# Learned estimates of DFT results for materials that may not exist (not first-principles results)

B-terminated YB2(0001) covered by Cr(110) was studied in ML-r2SCAN+rVV10 (remark: this method failed a lab check), where its interface separation energy equals 5.94 J m⁻².

The (001) face of Sc3Ge [#86] was studied in ML-DFT-r2SCAN, where its E_vac − E_F equals 3.56 eV.